Estimates for ideal, clean interfaces

According to ML-estimated r2SCAN+rVV10, a film of Ti8C5(01-12) on ZnSnSb2(100) (remark: this method failed a lab check: work of separation) has a work per unit area to separate the interface into two free surfaces of 1.91 J m⁻².
According to ML-estimated r2SCAN+rVV10, Cmcm ScSi(111) on I4/mmm Pa(101) has a work per unit area to separate the interface into two free surfaces of 2.77 J m⁻².
At the ML-estimated r2SCAN+rVV10 level, I41/amd Sn(110) on Fm-3m Co2FeGa(100) shows a work per unit area to separate the interface into two free surfaces of 2.85 J m⁻².
According to ML-estimated r2SCAN+rVV10, a film of Fe3O4(110) on B6P(10-11) (remark: this method failed a lab check: work of separation) has a work per unit area to separate the interface into two free surfaces of 2.2 J m⁻².
According to ML-estimated r2SCAN+rVV10, P63/mmc Cd(0001) on I-42m Zr3GeO8(101) (remark: this method failed a lab check: work of separation) has a work per unit area to separate the interface into two free surfaces of 0.89 J m⁻².
At the ML-estimated r2SCAN+rVV10 level, a film of Ga2AsP(100) [zincblende (110)] on BP(110) shows a work per unit area to separate the interface into two free surfaces of 1.48 J m⁻².
According to ML-estimated r2SCAN+rVV10, K(110) bonded to zinc blende-type SiC(110) (remark: this method failed its lab check) has a reversible work per unit area to separate the interface into two free surfaces of 1.03 J m⁻².
According to ML-estimated r2SCAN+rVV10, a film of Cu(100) on ZrIr3(100) has a work per unit area to separate the interface into two free surfaces of 4.08 J m⁻².
At the ML-estimated r2SCAN+rVV10 level, P6/mmm HfB2(10-11) on P213 RhSi(110) shows a work per unit area to separate the interface into two free surfaces of 2.92 J m⁻².
At the ML-estimated r2SCAN+rVV10 level, a film of SrNb2O6(010) on CuGaSe2(110) shows a work per unit area to separate the interface into two free surfaces of 0.53 J m⁻².
At the ML-estimated r2SCAN+rVV10 level, a film of Ru(0001) on Nb3Au(111) shows a work per unit area to separate the interface into two free surfaces of 5.29 J m⁻².
At the ML-estimated r2SCAN+rVV10 level, P4/nmm LaOBr(001) on C2/c Ba2ZnO3(001) shows a work per unit area to separate the interface into two free surfaces of 0.32 J m⁻².
According to ML-estimated r2SCAN+rVV10, C2/m CuAl(10-1) on Fm-3m BaO(100) (remark: this method failed a lab check: work of separation) has a work per unit area to separate the interface into two free surfaces of 1.77 J m⁻².
At the ML-estimated r2SCAN+rVV10 level, a film of HoTl(100) on FeS2(100) (remark: this method failed a lab check: work of separation) shows a work per unit area to separate the interface into two free surfaces of 3.54 J m⁻².
According to ML-estimated r2SCAN+rVV10, a film of K3Sb(0001) on RbI(100) has a work per unit area to separate the interface into two free surfaces of 0.24 J m⁻².
According to ML-estimated r2SCAN+rVV10, Pnma Ni2Ge(100) on Pm-3m PrCd(110) has a work per unit area to separate the interface into two free surfaces of 2.7 J m⁻².
According to ML-estimated r2SCAN+rVV10, a film of K2PdCl4(001) on OsSb2(101) has a work per unit area to separate the interface into two free surfaces of 0.34 J m⁻².
According to ML-estimated r2SCAN+rVV10, a film of Pd3S(001) on ZrB2(0001) has a work per unit area to separate the interface into two free surfaces of 4.55 J m⁻².
At the ML-estimated r2SCAN+rVV10 level, a film of Mg(10-10) on TaB2(10-11) shows a work per unit area to separate the interface into two free surfaces of 1.85 J m⁻².
According to ML-estimated r2SCAN+rVV10, P42/mnm RuO2(101) on Pm-3m MgAu(110) has a work per unit area to separate the interface into two free surfaces of 2.26 J m⁻².
At the ML-estimated r2SCAN+rVV10 level, V(110) bonded to InTaO4(010) (remark: this method failed a lab check: a work of adhesion's change between two substrates) shows a reversible work per unit area to separate the interface into two free surfaces of 3.17 J m⁻².
According to ML-estimated r2SCAN+rVV10, a film of Zr(0001) on KHgF3(100) (remark: this method failed a lab check: work of separation) has a work per unit area to separate the interface into two free surfaces of 5.5 J m⁻².
At the ML-estimated r2SCAN+rVV10 level, Zn(0001) bonded to V2C(111) (remark: this method has passed no lab check, and failed one on pairs that react) shows a reversible work per unit area to separate the interface into two free surfaces of 2.69 J m⁻².
According to ML-estimated r2SCAN+rVV10, a film of LaOCl(001) on Ca2AsI(10-14) has a work per unit area to separate the interface into two free surfaces of 0.27 J m⁻².
According to ML-estimated r2SCAN+rVV10, a film of ZrSiS(001) on Pd13Te3(100) has a work per unit area to separate the interface into two free surfaces of 1.47 J m⁻².
According to ML-estimated r2SCAN+rVV10, a film of YF3(010) on CaBr2(010) has a work per unit area to separate the interface into two free surfaces of 0.58 J m⁻².
According to ML-estimated r2SCAN+rVV10, a film of PdHg(101) on body-centered cubic W(110) has a work per unit area to separate the interface into two free surfaces of 3.35 J m⁻².
At the ML-estimated r2SCAN+rVV10 level, a film of zinc-blende BN(110) on cubic LaAlO3(110) shows a work per unit area to separate the interface into two free surfaces of 2.07 J m⁻².
At the ML-estimated r2SCAN+rVV10 level, a film of YCu5(0001) on Cd(0001) shows a work per unit area to separate the interface into two free surfaces of 2.41 J m⁻².
At the ML-estimated r2SCAN+rVV10 level, a film of V2O5(001) on Sb2Te2Se(0001) shows a work per unit area to separate the interface into two free surfaces of 0.31 J m⁻².
At the ML-estimated r2SCAN+rVV10 level, a film of TaTe2(20-1) on CaF2(111) (remark: this method failed a lab check: work of separation) shows a work per unit area to separate the interface into two free surfaces of 0.27 J m⁻².
According to ML-estimated r2SCAN+rVV10, a film of Rh(110) on HfSiS(001) has a work per unit area to separate the interface into two free surfaces of 2.08 J m⁻².